Surrogate-model predictions

| compound | method | remark | separation work [J m-2] |
|---|---|---|---|
| CuAl2(110) (I4/mcm) grown on BaNb7O9(001) (P4/mmm) | ML-r²SCAN+rVV10 | - | 1.2 |
| TiSi(210) (Pnma) grown on OsAl2(001) (I4/mmm) | ML-r²SCAN+rVV10 | this method failed a lab check: work of separation | 2.4 |
| Pbcn FeAl3Si2(110) on P63/mmc Cr2AlC(0001) | ML-r²SCAN+rVV10 | - | 4.3 |
| CuAu(110) (P4/mmm) grown on TiIr3(111) (Pm-3m) | ML-r²SCAN+rVV10 | - | 3.6 |
| ZrPtGe(101) (Pnma) grown on MgGeP2(110) (I-42d) | ML-r²SCAN+rVV10 | this method failed a lab check: work of separation | 2.2 |
| Cmcm TaB(010) on P4/mbm Hf3Ge2(100) | ML-r²SCAN+rVV10 | - | 4.7 |
| TaAs2(20-1) (C2/m) grown on TaP(001) (I4_1md) | ML-r²SCAN+rVV10 | - | 4.1 |
| Ti2AlC(0001) (P6_3/mmc) grown on Yb(110) (Fm-3m) | ML-r²SCAN+rVV10 | - | 2 |
| ThTe(111) (Pm-3m) grown on TbHg(110) (Pm-3m) | ML-r²SCAN+rVV10 | - | 2 |
| Pnnm Zr2Se(010) on P-6m2 LiPd(10-10) | ML-r²SCAN+rVV10 | - | 3.2 |
| P63/mmc Cr2AlC(10-10) on P63/mmc Ru2B3(10-10) | ML-r²SCAN+rVV10 | - | 3.7 |
| V3Ge(111) (Pm-3n) grown on W(110) (Im-3m) | ML-r²SCAN+rVV10 | - | 5 |
| TmOI(001) (P4/nmm) grown on ZnO(11-20) (P6_3mc) | ML-r²SCAN+rVV10 | - | 0.5 |
| Tc(10-11) (P6_3/mmc) grown on Ag(110) (Fm-3m) | ML-r²SCAN+rVV10 | - | 3 |
| TiAl3(001) (I4/mmm) grown on ErSb(100) (Fm-3m) | ML-r²SCAN+rVV10 | - | 1.9 |
| R-3c Al2O3(0001) on R-3m SmSI(0001) | ML-r²SCAN+rVV10 | - | 0.5 |
| C2 Ni5Ge3(110) on P-62m Pd2Si(10-10) | ML-r²SCAN+rVV10 | - | 3.3 |
| I-4 Zr3Te(110) on Pnma ZrPtGe(100) | ML-r²SCAN+rVV10 | - | 4.1 |
| Pm-3m HoMg(100) on P-4m2 InGaP2(001) [zincblende (100)] | ML-r²SCAN+rVV10 | this method failed a lab check: work of separation | 2.9 |
| GdNbO4(22-1) (C2/c) grown on CdF2(111) (Fm-3m) | ML-r²SCAN+rVV10 | - | 1.7 |
| Y6WO12(10-11) (R-3) grown on LaSF(001) (P4/nmm) | ML-r²SCAN+rVV10 | - | 1.1 |
| Im-3m W(100) on Fd-3m LaRu2(110) | ML-r²SCAN+rVV10 | - | 5.6 |
| NbIr(100) (P4/mmm) grown on Pd(111) (Fm-3m) | ML-r²SCAN+rVV10 | - | 4.8 |
| LaRh2(110) (Fd-3m) grown on Ru2Si(010) (Pnma) | ML-r²SCAN+rVV10 | - | 3.7 |